Approximate values: calculated results with some random noise added.

If you need the conduction-band offset (CdS0.0625Te0.9375 minus MgSe0.0625Te0.9375) for the junction between MgSeTe (Te fraction 0.9375) and CdSTe (Te fraction 0.9375), (001) orientation, at the in-plane lattice constant of MgTe, approximate HSE06 + SOC gives about -1.02 eV.
For the conduction-band offset (In0.5Al0.1875Ga0.3125As minus InP) for the junction between InP and In0.5Al0.1875Ga0.3125As, (110) orientation, at the in-plane lattice constant of InP, the approximate HSE06 + SOC value is -0.3 eV.
Next is In0.625Al0.375As/InP on InP(110), where approximate HSE06 + SOC puts the conduction-band offset (InP minus In0.625Al0.375As) at 0.17 eV.
The approximate HSE06 + SOC number for the conduction-band offset (In0.6875Ga0.3125P minus In0.3125Al0.6875As) of In0.3125Al0.6875As/In0.6875Ga0.3125P on In0.6875Ga0.3125P(001) is about -0.5 eV.
For GaAs0.125Sb0.875/Al0.375Ga0.625Sb on InAs(001), the conduction-band offset (Al0.375Ga0.625Sb minus GaAs0.125Sb0.875) at the approximate HSE06 + SOC level of theory is about 0.5 eV.
Q: What is the approximate HSE06 + SOC conduction-band offset (In0.1875Ga0.8125As0.875Sb0.125 minus In0.1875Ga0.8125As) for the junction between InGaAs (In fraction 0.1875) and In0.1875Ga0.8125As0.875Sb0.125, (001) orientation, at the in-plane lattice constant of In0.1875Ga0.8125As? A: -0.14 eV.
The short answer is that the approximate HSE06 + SOC conduction-band offset (AlAs minus AlP) for the junction between AlP and AlAs, (110) orientation, at the in-plane lattice constant of AlP is -0.02 eV.
